Estimates, from a fitted model

# ML-estimated fundamental gap [electron volts]; ML-estimated average volume per atom [Å³]; ML-estimated thermal conductivity k [W/mK]; ML-estimated melting point [K]; ML-estimated Young modulus [GPa]
Ba2RbAuCl4O14 3.50 16.80 0.98 670 27.9
Hf0.99Pd0.01S2 1.95 22.3 7.8 1830 65
Rb3Cd2Cl7 4.88 29.2 0.93 779 26.8
CaZrO0.1S2.9 2.15 21.4 1.59 1621 93
Cl4Li2Ni 3.61 18.91 1.56 846 38.1
HfS1.59Se0.41 1.73 22.9 5.7 1707 65
As2B3KS10 (I4_1/a) 2.78 22.3 1.57 686 25.2
Cu2Ga0.19Ge0.81Se3 1.14 21.7 1.66 1013 59
RhF0.45Cl2.55 1.87 20.3 2.66 693 42.9
GaSbSe3 1.62 27.1 0.98 907 36.4
KDy2I5 0.95 38.9 1.08 979 21.2
LuNaO6S2 5.93 13.68 1.98 1073 60
Na1.84Li0.16PdS2 1.49 19.84 1.64 1031 44.5
Li4.62Fe0.38TeO6 3.02 9.20 2.89 1310 138
I2O6Pt 2.01 14.55 3.49 819 66
PdS10Tl2 1.67 24.2 1.29 671 27.7
HgSb 0.42 28.2 3.48 543 46.8
CoMnO6Pr2 1.22 11.62 2.59 1873 169
Cu3KSr2Te5 0.64 28.5 0.89 1107 39.5
As4Mn3SrTe 0.42 22.0 1.58 1368 75
Ge2MgSr2Te7 0.86 33.2 0.61 1054 35.7
Y2Na0.3Se0.4O2.52 4.40 15.47 3.60 2203 154
CuGa3Te6Tl2 0.89 29.6 0.65 942 39.3
Mn2Si3 0.64 12.08 8.0 1512 295
Nd4GaSbSe6.3S2.7 1.66 24.9 0.62 1408 70
Ba1.6308Sr0.1812H2.618Br 3.09 21.8 1.57 1079 45.9
CoGeO6PbTe 2.96 14.16 1.37 1152 75
Zr0.85Ti0.15IrSb 1.77 20.3 6.0 2059 183
Lu(InO2)3 3.29 13.21 9.0 2288 177
Sn5O10P0.5As1.5 2.71 16.78 2.25 1042 48.2
Dy2O28S7Zr2 5.43 13.41 2.28 1029 76
BaLi2O4Sn (I-42d) 4.32 13.53 3.15 1647 102